Estimated by a model fitted to DFT

* PdCoO2 (0001)/hexagonal CdS (0001)A junction: ML-estimated r2SCAN+rVV10 (remark: this method failed a lab check: work of separation) work of separation 2.28 J m-2
* Pbcn Rh2O3(100) on R-3 ZnSnF6(01-12): ML-estimated r2SCAN+rVV10 work of separation 0.94 J m-2
* Im-3m Cr(111) on Fd-3m C(111): ML-estimated r2SCAN+rVV10 (remark: this method failed a lab check: work of separation) work of separation 4.99 J m-2
* C2/m CuAl(11-2) on P4/mbm Hf3Ge2(110): ML-estimated r2SCAN+rVV10 work of separation 3.4 J m-2